ML estimates for real and hypothetical materials.

Compound & Symmetry & Case & Theory & Remark & Result \\
\hline
YNaCs$_{2}$Sb$_{2}$ & Ibam, no. 72 & evaluated at temperature T = 300 K & ML-r2SCAN+rVV10 & - & isotopically pure lattice thermal conductivity 1.10 W/(m K) \\
Ca3LaSc7Ga2Pt10Rh & R3m & - & ML-r²SCAN & - & bulk modulus 109 GPa \\
Cd$_{0.5625}$Zn$_{0.4375}$Se/Cd$_{0.75}$Mg$_{0.25}$Se$_{0.9375}$Te$_{0.0625}$ heterojunction on GaSb(001) & - & - & ML-HSE06+SOC & this method failed a lab check & electron barrier from the first layer into the second 0.08 eV \\
Sr$_{4}$NiO$_{5}$ & P4/m, #83 & - & ML-r2SCAN+U & - & formation energy -2.62 eV/atom \\